Formula; Space group; Theory; Estimated band gap with spin-orbit coupling [eV]
rhombohedral Zn₇Ni₂Hf₃; R-3m; ML-r²SCAN; 0.00
tetragonal Ga₂AuCuO₄; I-4; ML-HSE06; 0.57
monoclinic PaNaK₂Te₄; P2/m; ML-r2SCAN+rVV10; 0.78
orthorhombic nickel antimonate; Fddd; ML-r²SCAN; 1.13